Zn12FeCuAg3 [P4/mmm]; ML-DFT (r2SCAN); shear elastic modulus: 31 GPa
GeBiCO₂F₇ [Cm]; ML-hybrid DFT (HSE06) (remark: without LO-TO splitting); maximum zone-center phonon frequency (no LO-TO splitting): 1699 cm⁻¹
Re (0001)/CrB-structured VB (111) stack; ML-r²SCAN+rVV10 (remark: this method failed a lab check); reversible work per unit area to separate the interface into two free surfaces: 5.4 J m⁻²
LaPtAg2 [Cmcm]; ML-DFT (PBEsol); electron-phonon resistivity at 300 K: 26 μΩ·cm
ScZrNbO₆ [P4₂nm]; ML-DFT (r2SCAN); E_form: -3.5 eV per atom
amorphous Al-H-N (12 at.% H and 9 at.% N, balance Al, 2.191 g/cm3); ML-r²SCAN+rVV10 (remark: a learned potential made the glass); E_form: -0.1 eV per atom
monolayer PtTe₂ supported on Pd (111); ML-r²SCAN+rVV10 with HSE06 band edges (remark: this method failed a lab check); n-type Schottky barrier height: 1.0 eV
Sr₂AuInO₄ [P4/mmm]; ML-hybrid DFT (HSE06); high-frequency dielectric constant ε∞: 4.0